Estimated by a model fitted to DFT

Calculations on a lithium–phosphorus defect pair (LiHf–PO) in baddeleyite-type hafnium oxide with ML-hybrid DFT (HSE06) (remark: shallow levels aren't counted) yield a (+6/+4) level relative to the valence band maximum of 0.81 eV.
Calculations on interstitial iodine (Iᵢ) diffusion in ordered zinc-blende Si₀.₅Ge₀.₅ [F4̄3m] (q=+1) with estimated hybrid DFT (HSE06) yield a migration barrier of 1.85 eV.